Q: What does ML-r²SCAN give for glassy (SiO$_2$)$_{0.742}$(Al$_2$O$_3$)$_{0.17}$(K$_2$O)$_{0.088}$ (remark: a learned potential made the glass)?
A: The static relative permittivity ε$_r$ is 5.23.

Task: estimate the ML-r²SCAN result for glassy Ge$_{21}$Sb$_{30}$Se$_{26}$S$_{23}$ (at.%) (remark: a learned potential made the glass).
Answer: static relative permittivity ε$_r$ 19.8

Q: What does ML-r²SCAN give for glassy Al$_{0.65}$In$_{0.35}$O$_{1.13}$N$_{0.25}$ (remark: a learned potential made the glass)?
A: The static relative permittivity ε$_r$ is 11.9.

Q: What does ML-r²SCAN give for glassy B$_{0.53}$Si$_{0.39}$Te$_{0.08}$O$_{0.71}$N$_{0.68}$ (remark: a learned potential made the glass)?
A: The static relative permittivity ε$_r$ is 5.54.